{"compound": "Zr5Sc", "space_group": "Cmmm, no. 65", "method": "ML-r²SCAN", "imaginary part of the interband dielectric function at 1.25 eV": 35.3}
{"compound": "Ca3Al2Te2C4", "space_group": "Pccn", "system": "at 300 K", "method": "ML-r²SCAN", "phonon thermal diffusivity Dph [mm²/s]": 1.67}
{"compound": "(H3O)CdI2Cl", "space_group": "P-3m1, no. 164", "method": "ML-r²SCAN", "vibrational Helmholtz energy A_vib at 50 K [meV/atom]": 122.2}
{"compound": "Sn4Ge2P9Se3", "space_group": "F-43m", "method": "ML-r²SCAN+rVV10", "volume [Å3/atom]": 23.9}
{"compound": "UGe2", "space_group": "P6/mmm", "method": "ML-r²SCAN", "unsigned degree of spin polarisation at EF [%]": 0.0}
{"compound": "Cu3Sn(100)/cubic ZnS(110) junction", "method": "ML-r²SCAN+rVV10", "shortest nearest-neighbour distance across the interface [Å]": 2.35}
{"compound": "ZrGa2Zn4", "space_group": "Cmmm, no. 65", "method": "ML-r²SCAN", "elastic constant C33 [GPa]": 162}
{"compound": "Co7Pt", "space_group": "Fm-3m, no. 225", "method": "ML-r²SCAN", "R at λ = 450 nm [%]": 59.8}
{"compound": "TiAl(101) on wolframite-structured InTaO4(010)", "method": "ML-r²SCAN+rVV10", "interlayer distance at the interface [Å]": 1.39}
{"compound": "Cs2CuMnCl6", "space_group": "P4/nmm, no. 129", "method": "ML-r²SCAN+U+rVV10", "vibrational Helmholtz energy A_vib at 100 K [meV/atom]": 17.8}
{"compound": "Cu3CrO8", "space_group": "C2/m, no. 12", "method": "ML-r²SCAN+U+rVV10", "asymptotic Curie temperature [K]": -31}
{"compound": "RhKAs2", "space_group": "P3m1, no. 156", "method": "ML-HSE06", "estimated lowest direct bandgap including spin-orbit interaction [eV]": 1.47}